VLiO$_3$ (R3c); ML-HSEsol; predicted band gap 3.81 eV